NaCuF3 in P21/c
functional: ML-DFT-r2SCAN
electron effective mass m*: 9 m₀

MoMnO4 (molybdenum manganese oxide) in I4_1/amd, Mn_Mo
functional: ML-DFT-r2SCAN
remark: further charges may be stable
E(0/−) - E_VBM: 1.4 eV